Estimates, from a fitted model

For each compound: ML-estimated volume per atom V₀ [Å^3]; ML-estimated Debye temperature [K]; ML-estimated Young's modulus [GPa]; ML-estimated thermal conductivity κ [W/(cm K)]
K<sub>7</sub>ZnP<sub>2</sub>NO<sub>8</sub> is 17.00 320 44.2 0.0101
K<sub>2</sub>PdN<sub>2</sub>F<sub>2</sub>O<sub>4</sub> is 16.23 220 24.1 0.0131
C3Cl2Co2H5N3 is 12.26 300 34.7 0.0338
RbZnP2H5O9 is 11.52 340 42.7 0.0104
As7GaRb2 is 29.2 190 33.1 0.0106
Ca<sub>4</sub>GdFe<sub>3</sub>O<sub>10</sub> (Cm) is 12.59 470 146 0.0351
Er0.15Ni2Cr0.85F is 11.57 390 159 0.0450
CaPH3O5 is 10.31 450 62 0.0156